Estimates from a network trained on simulations for materials that may not exist (not simulated directly):

| Crystal | Symmetry | Case | Functional | Remark | Result |
|---|---|---|---|---|---|
| AlMgYGeO6 | No. 8 | - | ML-DFT (r2SCAN) | - | hole mass 3.5 m_e |
| cubic BaMoO3(100)/trirutile ZnSb2O6(100) | - | - | ML-r2SCAN+rVV10 with HSE06 band edges | this method failed a lab check | electron barrier -0.38 eV |
| GaNa3P2 | No. 72 | (170)-oriented surface | ML-DFT (r2SCAN) | - | surface energy 0.44 J/m² |
| LiKO2 | No. 31 | - | ML-DFT (r2SCAN) | - | estimated band gap 3.01 eV |